At the ML-r²SCAN level, LuCuThS4 (P4122) shows an elastic constant C11 of 114 GPa.

At the ML-r2SCAN+rVV10 level, SrPSe3 (P2_1/c, no. 14) shows an elastic constant C11 of 53 GPa.

At the ML-r²SCAN level, TaPd6Ga (P4/mmm, no. 123) shows an elastic constant C11 of 283 GPa.

According to ML-r2SCAN+rVV10, C14H19BrO5 (P1, no. 1) has an elastic constant C11 of 22 GPa.

According to ML-r²SCAN, Sr2Mg12Sn7 (P-3) has an elastic constant C11 of 88 GPa.

At the ML-r²SCAN level, MnNi4Au3 (R-3m, no. 166) shows an elastic constant C11 of 265 GPa.

According to ML-r²SCAN, CaRuPdSr2 (I-4m2, no. 119) has an elastic constant C11 of 71 GPa.

At the ML-r²SCAN level, In5Zn7 (I4mm, no. 107) shows an elastic constant C11 of 75 GPa.

At the ML-r²SCAN level, YbZnSn (P-62m) shows an elastic constant C11 of 114 GPa.

At the ML-r²SCAN level, Ga2Ge2O7 (C2/m, no. 12) shows an elastic constant C11 of 271 GPa.

According to ML-r²SCAN, PtAu (Pm-3m, no. 221) has an elastic constant C11 of 241 GPa.

At the ML-r²SCAN level, Sc2RuTi3 (P6_3/mmc, no. 194) shows an elastic constant C11 of 161 GPa.

According to ML-r²SCAN, Mg2Ni2Al (Immm, no. 71) has an elastic constant C11 of 178 GPa.

According to ML-r²SCAN, Y2Ir2LiAl (P4/mmm) has an elastic constant C11 of 161 GPa.

According to ML-r²SCAN, Ba3Ir2In2 (R-3m, no. 166) has an elastic constant C11 of 60 GPa.

At the ML-r²SCAN level, LaCuGd3 (I4mm, no. 107) shows an elastic constant C11 of 72 GPa.

At the ML-r2SCAN+rVV10 level, PdInS2 (P-4m2, no. 115) shows an elastic constant C11 of 104 GPa.

According to ML-r2SCAN+rVV10, AgBi2 (P6_3/mmc, no. 194) has an elastic constant C11 of 76 GPa.

At the ML-r²SCAN level, SrLi6Ca2Si3O12 (Cmc21) shows an elastic constant C11 of 174 GPa.

At the ML-r²SCAN level, RhRu2O6 (P321, no. 150) shows an elastic constant C11 of 382 GPa.

At the ML-r²SCAN level, TiNb3Sb2N2 (P3m1, no. 156) shows an elastic constant C11 of 222 GPa.

At the ML-r2SCAN+rVV10 level, Sr3TaAs3O (Pnma, no. 62) shows an elastic constant C11 of 78 GPa.

At the ML-r2SCAN+rVV10 level, C8H12ClN3O (P-1, no. 2) shows an elastic constant C11 of 21 GPa.

At the ML-r²SCAN level, Sr2LaAu6 (Amm2, no. 38) shows an elastic constant C11 of 92 GPa.